Estimates, from a fitted model

For each compound: ML-estimated formation energy [eV/atom]; ML-estimated melting point [K]; ML-estimated volume per atom V₀ [Å³ per atom]
Cu₁₂N₇: 0.35 1100 11.93
La₀.₈Yb₁.₂Zr₂O₇: -3.8 2500 13.26
CI₃: 0.33 360 36.1
AgPd₅: -0.03 1600 15.15
GdAl₁₂: -0.18 1200 18.04
TiH₂O₃ (C2/c, #15): -2.1 850 9.05
ZrN₀.₇₉₄₈O₀.₁₄₀₃: -2.0 3100 12.32
LuSe₄P: -0.9 1200 25.9